# Estimates from a network trained on simulations

With ML-r²SCAN, we obtain for Ni4Mg3P4 (Immm) a log moment slope with log volume of 3.29.
With ML-r²SCAN, we obtain for Ga5CoEr (P4/mmm) an elastic constant (C66) of 53.4 GPa.
With ML-r²SCAN+rVV10, we obtain for In2SnTe (I41/amd) a states at Fermi level with spin-orbit coupling of 0.335 per eV per atom.
Calculations on LaFe2BMo2O11 (C2/c) with ML-r²SCAN yield a cohesive energy with spin-orbit coupling of 5.92 eV/atom.
Calculations on YTm2Zn17As4Ir6 (P-6m2) with ML-r²SCAN yield a Young's modulus of 123 GPa.
With ML-r²SCAN, we obtain for In2Al5Sc6N13 (C222_1) a mean phonon frequency of 422 cm-1.
With ML-r²SCAN, we obtain for AgBIn4S8 (P-42m) a widest phonon gap of 141 cm-1.
Calculations on Eu2IrCuN (P4/mmm) with ML-r²SCAN+rVV10 yield a Debye temperature of 266 K.
Calculations on CuK3I4 (P-43m) with ML-r²SCAN+rVV10 yield a net magnetic moment of 0.000 μB per atom.
With ML-r²SCAN+rVV10 and r²SCAN, we obtain for InCoTaLi (F-43m) a total infrared intensity of 2543 km/mol.
Calculations on Rh2Pt5Ni6Mn2 (C2/m) with ML-r²SCAN yield a reflectance (550 nm) of 65.8 %.
With ML-r²SCAN, we obtain for Ag2KSbS4 (I-42m) a hole mass (in the ab plane) of 0.46 m_e.